# Output of a DFT surrogate

Calculations on MgCa2Ba (space group I4/mmm) with ML-r²SCAN yield an intraband plasma frequency of 2.59 eV.

Calculations on Ga16Co3Hf4 (space group Cmcm) with ML-r²SCAN yield an intraband plasma frequency of 2.78 eV.

With ML-r²SCAN, we obtain for GaMoLa (space group C2/m) an intraband plasma frequency of 2.95 eV.

With ML-r²SCAN, we obtain for Zn6AgIrSr2 (space group Fm-3m) an intraband plasma frequency of 3.36 eV.

With an ML model of the bands' velocities (r²SCAN, with PBEsol's spin-orbit correction), we obtain for CaZr2Ru3 (space group P4/mmm) a Drude plasma frequency calculated with r2SCAN of 5.20 eV.

Calculations on Rh3Cu4 (space group I4/mmm) with ML-r²SCAN yield an intraband plasma frequency of 4.85 eV.

Calculations on Ti5Te6Se2 (space group C2/m) with ML-r²SCAN+rVV10 yield an intraband plasma frequency of 1.83 eV.

With ML-r²SCAN, we obtain for Mn2ScYSi2 (space group P4mm) an intraband plasma frequency of 1.46 eV.

Calculations on Ag9Zn2Sb (space group P4/mmm) with ML-r²SCAN yield an intraband plasma frequency of 6.24 eV.

Calculations on Ag15Zn9La5 (space group P1) with ML-r²SCAN yield an intraband plasma frequency of 2.98 eV.

Calculations on Sb3Se2 (space group C2/m) with ML-r²SCAN yield an intraband plasma frequency of 3.41 eV.

With ML-r²SCAN, we obtain for Cs2Ag3Tl (space group Pmma) an intraband plasma frequency of 1.57 eV.

Calculations on Ti4FeNi (space group F-43m) with ML-r²SCAN yield an intraband plasma frequency of 1.44 eV.

With ML-r²SCAN, we obtain for Ba4IrAg3 (space group Pm) an intraband plasma frequency of 2.22 eV.

With ML-r²SCAN, we obtain for Ga4Sn2FeMn (space group C2/m) an intraband plasma frequency of 3.05 eV.

With ML-r²SCAN+rVV10, we obtain for Sn4Pb2Ca3 (space group Cmmm) an intraband plasma frequency of 4.61 eV.

Calculations on Sr4Nb7Cd7Co14P22 (space group P4/nmm) with ML-r²SCAN+rVV10 yield an intraband plasma frequency of 2.16 eV.

With ML-r²SCAN, we obtain for BaZnIn8Ir4Au5 (space group I4/mmm) an intraband plasma frequency of 4.19 eV.

Calculations on Zr2CuSbAs4 (space group P-1) with ML-r²SCAN yield an intraband plasma frequency of 3.33 eV.

Calculations on Gd3Co11Te4 (space group P6/mmm) with ML-r²SCAN yield an intraband plasma frequency of 2.09 eV.

With ML-r²SCAN, we obtain for Rh4Ru2Sc2C (space group I4/mmm) an intraband plasma frequency of 5.06 eV.

Calculations on Au2Rh3Ba8 (space group Cmmm) with ML-r²SCAN yield an intraband plasma frequency of 1.95 eV.

Calculations on Ga3U4Zr2C3 (space group C2/c) with ML-r²SCAN yield an intraband plasma frequency of 1.47 eV.

With ML-r²SCAN, we obtain for Ag2Y2Ca (space group P4/mbm) an intraband plasma frequency of 2.86 eV.

With ML-r²SCAN, we obtain for OsMo3Mg (space group C2/m) an intraband plasma frequency of 3.67 eV.

Calculations on GaInSr2Ba3 (space group P1) with ML-r²SCAN yield an intraband plasma frequency of 1.17 eV.

With ML-r²SCAN, we obtain for Pt4MgGe12 (space group Im-3) an intraband plasma frequency of 3.85 eV.

With ML-r²SCAN+rVV10, we obtain for RhCoFeSbAs4 (space group Pc) an intraband plasma frequency of 1.99 eV.

With ML-r²SCAN, we obtain for Co2AuAl (space group P4/mmm) an intraband plasma frequency of 5.05 eV.

With ML-r²SCAN, we obtain for V3ScLa3Si2 (space group P-62m) an intraband plasma frequency of 1.55 eV.

Calculations on Ir5MgLa4 (space group P4/mmm) with ML-r²SCAN yield an intraband plasma frequency of 4.20 eV.

Calculations on In2PdLa8 (space group C2/m) with ML-r²SCAN yield an intraband plasma frequency of 2.16 eV.